Machine-learning estimates, not calculations

Task: estimate the surrogate r²SCAN+rVV10 result for the tetragonal BaCu₂O₂(001)/monoclinic Al₂O₃(100) interface.
Answer: work of separation 0.93 J/m^2

Task: estimate the surrogate r²SCAN+rVV10 result for the tetragonal Y₂BiO₂(103)/tetragonal TaMoN(001) interface.
Answer: work of separation 1.37 J/m^2

Q: What does surrogate r²SCAN+rVV10 give for the cubic Ir(111)/hexagonal Co(0001) interface?
A: The work of separation is 4.83 J/m^2.

Q: What does surrogate r²SCAN+rVV10 give for the tetragonal Ta₂Ni(211)/fcc Au(111) interface?
A: The work of separation is 4.21 J/m^2.

Task: estimate the surrogate r²SCAN+rVV10 result for the tetragonal FePt(101)/trigonal BaMg₂Sb₂(10-11) interface (remark: this method failed a lab check: work of separation).
Answer: work of separation 1.51 J/m^2

Task: estimate the surrogate r²SCAN+rVV10 result for P212121 BaSiO3(001) on Fm-3m LiI(111).
Answer: work of separation 0.71 J/m^2

Q: What does surrogate r²SCAN+rVV10 give for the fcc Cu(110)/cubic Laves phase YPt₂(110) interface?
A: The work of separation is 3.33 J/m^2.

Q: What does surrogate r²SCAN+rVV10 give for Fm-3m NbC(100) on P4/mmm FePd(101)?
A: The work of separation is 2.59 J/m^2.

Q: What does surrogate r²SCAN+rVV10 give for the tetragonal Ti₂N(111)/fcc Au(111) interface?
A: The work of separation is 3.45 J/m^2.

Q: What does surrogate r²SCAN+rVV10 give for the hexagonal YGa₂(10-11)/hexagonal ZrNi₃(10-10) interface?
A: The work of separation is 3.28 J/m^2.

Q: What does surrogate r²SCAN+rVV10 give for the hexagonal V₂AlC(0001)/cubic CdS(100) interface (remark: this method failed a lab check: work of separation)?
A: The work of separation is 3.05 J/m^2.

Q: What does surrogate r²SCAN+rVV10 give for the rutile IrO₂(100)/TiSi₂(001) (Cmcm) interface?
A: The work of separation is 4.16 J/m^2.

Q: What does surrogate r²SCAN+rVV10 give for the fcc Co(100)/hexagonal ZnS(10-10) [4H polytype] interface (remark: this method failed a lab check: work of separation)?
A: The work of separation is 1.46 J/m^2.

Task: estimate the surrogate r²SCAN+rVV10 result for Pm-3m SrTl(111) on Fm-3m ThN(111).
Answer: work of separation 1.7 J/m^2

Q: What does surrogate r²SCAN+rVV10 give for P6/mmm LaGa2(0001) on Fm-3m Ba2MgWO6(111) (remark: this method failed a lab check: work of separation)?
A: The work of separation is 1.7 J/m^2.

Task: estimate the surrogate r²SCAN+rVV10 result for the cubic Yb(110)/cubic Laves phase ZrW₂(111) interface.
Answer: work of separation 2.39 J/m^2

Q: What does surrogate r²SCAN+rVV10 give for the hexagonal ZrNi₃(10-10)/hexagonal LaSeF(10-10) interface (remark: this method failed a lab check: work of separation)?
A: The work of separation is 0.98 J/m^2.

Q: What does surrogate r²SCAN+rVV10 give for the rock-salt PaAs(100)/cubic YZn(100) interface?
A: The work of separation is 1.99 J/m^2.

Q: What does surrogate r²SCAN+rVV10 give for Pnnm Pd2B(010) on R-3m NaInS2(10-14) (remark: this method failed a lab check: work of separation)?
A: The work of separation is 1.02 J/m^2.

Q: What does surrogate r²SCAN+rVV10 give for Fm-3m Cu(110) on P4/mbm V3B2(201)?
A: The work of separation is 3.8 J/m^2.

Task: estimate the surrogate r²SCAN+rVV10 result for the tetragonal NbPd₃(101)/tetragonal Mo₅Si₃(101) interface.
Answer: work of separation 4.73 J/m^2

Task: estimate the surrogate r²SCAN+rVV10 result for Fm-3m LaSe(100) on Ccce AuSn4(110).
Answer: work of separation 1.45 J/m^2

Q: What does surrogate r²SCAN+rVV10 give for Pm-3m TiTc(110) on Fm-3m Yb(111)?
A: The work of separation is 2.6 J/m^2.

Task: estimate the surrogate r²SCAN+rVV10 result for Pm-3m PrMg(100) on Pnma IrGe(011).
Answer: work of separation 3.42 J/m^2

Q: What does surrogate r²SCAN+rVV10 give for the hexagonal AlN(0001)A/trigonal Hf₂N₂S(0001) interface?
A: The work of separation is 3.61 J/m^2.

Q: What does surrogate r²SCAN+rVV10 give for W₂C(111) with a Zr(0001) overlayer (remark: this method has passed no lab check, and failed one on pairs that react)?
A: The work of separation is 4.35 J/m^2.

Q: What does surrogate r²SCAN+rVV10 give for the trigonal CaCd₂Sb₂(10-11)/TiO₂(101) (P4₂/mnm) interface?
A: The work of separation is 0.8 J/m^2.

Task: estimate the surrogate r²SCAN+rVV10 result for the tetragonal Bi₂O₂Se(101)/monoclinic BiS₂(10-1) interface.
Answer: work of separation 0.69 J/m^2

Q: What does surrogate r²SCAN+rVV10 give for the cubic Rb₂PtCl₆(111)/trigonal InSiTe₃(0001) interface?
A: The work of separation is 0.28 J/m^2.

Q: What does surrogate r²SCAN+rVV10 give for YAlO₃(010) with an Al(111) overlayer (remark: this method failed a lab check: a work of adhesion's change between two substrates)?
A: The work of separation is 1.98 J/m^2.

Q: What does surrogate r²SCAN+rVV10 give for the rhombohedral Sb₂TeSe₂(0001)/cubic GaAs(111)A interface?
A: The work of separation is 0.35 J/m^2.

Task: estimate the surrogate r²SCAN+rVV10 result for the rock-salt TbAs(100)/cubic InSb(100) interface (remark: this method failed a lab check: work of separation).
Answer: work of separation 0.7 J/m^2